Pd<sub>4</sub>Ag<sub>2</sub>Fe<sub>36</sub>Mg<sub>15</sub> in No. 12 by ML-r2SCAN → unscreened Drude plasma energy 3.88 eV
Pt<sub>4</sub>CuNiSc<sub>2</sub> in No. 38 by ML-r2SCAN → unscreened Drude plasma energy 3.82 eV
MgRu4Zn2Sn in Fm-3m by ML-r2SCAN → unscreened Drude plasma energy 5.93 eV
Mn<sub>5</sub>VTa<sub>4</sub> in No. 123 by ML-r2SCAN → unscreened Drude plasma energy 3.97 eV